Machine-learning estimates, not calculations

ML-r2SCAN+rVV10 predicts that the Nb₂AlC(0001) [P6₃/mmc]/AlAs(111)B [F4̄3m] interface (remark: this method failed a lab check: work of separation) has an interface separation energy of 3.52 J/m^2.
ML-r2SCAN+rVV10 gives Pb(001) on WO3(001) (monoclinic tungsten trioxide structure) (remark: this method failed a lab check: a work of adhesion's change between two substrates) a work of interfacial separation per unit area of 0.58 J/m^2.
ML-r2SCAN+rVV10 gives Fm-3m TiC(100) on I4/mcm Ta2Si(101) an interface separation energy of 3.55 J/m^2.
ML-r2SCAN+rVV10 predicts that the Hf(0001) [P6₃/mmc]/InP(111)A [F4̄3m] interface (remark: this method failed a lab check: work of separation) has an interface separation energy of 2.89 J/m^2.
ML-r2SCAN+rVV10 gives the ZrTe₂(0001) [P3̄m1]/Nb₅Se₄(110) [I4/m] interface an interface separation energy of 0.51 J/m^2.
ML-r2SCAN+rVV10 gives the LaZn(110) [Pm3̄m]/SnO₂(100) [P4₂/mnm] interface (remark: this method failed a lab check: work of separation) an interface separation energy of 3.37 J/m^2.
ML-r2SCAN+rVV10 predicts that the SrNbO₃(010) [Pnma]/RuP₂(101) [Pnnm] interface (remark: this method failed a lab check: work of separation) has an interface separation energy of 2.18 J/m^2.
ML-r2SCAN+rVV10 gives Pm-3m Ti3AlN(100) on P63/mmc V2AlC(0001) an interface separation energy of 4.06 J/m^2.